a-Co$_{53}$Hf$_{28}$Nb$_{15}$Ge$_{4}$ (at.%) by ML-r²SCAN (remark: a learned potential made the glass; the modulus is about 15% above a fully relaxed glass's) => modulus of elasticity 126 GPa
amorphous Sb34La22Te44 by ML-r²SCAN+rVV10 (remark: a learned potential made the glass) => modulus of elasticity 31 GPa